Learned estimates of DFT results (not first-principles results).

CaAl2 on ZnO(10-10); ML-r²SCAN with HSE06 band edges (remark: this method failed a lab check); φ_Bn: -0.3 eV
Hf0.82In0.15Si0.03O1.925 glass; ML-r²SCAN+rVV10 (remark: a learned potential made the glass); formation energy per atom (E_form): -3.4 eV per atom
Lu4SnSe3 in I4/mmm, (100) surface; ML-r2SCAN; workfunction: 3.1 eV
interface of In0.8125Al0.125Ga0.0625As with In0.75Al0.25As0.125P0.875 grown on GaSb(110); ML-HSE06 + SOC (remark: this method failed a lab check); band offset CBM(second layer) − CBM(first layer): 0.4 eV